Estimated by a model fitted to DFT

At the surrogate r2SCAN level, interstitial Ca carrying total charge +2 in SiC [F-43m] (3C) shows a migration barrier of 2.25 eV. According to estimated r2SCAN, the +4 state of Zr_int in garnet Y3Al5O12 has a long-range migration barrier of 1.63 eV.